Properties predicted by machine learning (not first-principles results)

Calculations on the amorphous Be0.7Y0.3O1.15/monolayer WSe2 insulator-semiconductor interface with ML-r²SCAN with hybrid band edges (remark: a learned potential made the glass; this method failed a lab check) yield a conduction-edge offset (Be0.7Y0.3O1.15 relative to WSe2) of 2.89 eV.
Calculations on K2Na2IrO4 (P-31m) with ML-r2SCAN yield an effective mass (holes) of 17.4 m_0.